Machine-learning estimates, not calculations

ML-predicted r2SCAN+rVV10 predicts that the hexagonal BaAg5(10-10)/cubic K2PtCl6(111) interface (remark: this method failed a lab check: work of separation) has a work of separation per unit area of 1.4 J/m2.

ML-predicted r2SCAN+rVV10 predicts that the fcc Co(111)/tetragonal Co2B(211) interface has a work of separation per unit area of 4.7 J/m2.

ML-predicted r2SCAN+rVV10 gives Ga(010) on NaF(110) (rock salt structure) (remark: this method failed a lab check: a work of adhesion's change between two substrates) an interface separation energy of 0.4 J/m2.

ML-predicted r2SCAN+rVV10 gives the fcc Ni(110)/tetragonal BiOCl(001) interface (remark: this method failed a lab check: work of separation) a work of separation per unit area of 0.9 J/m2.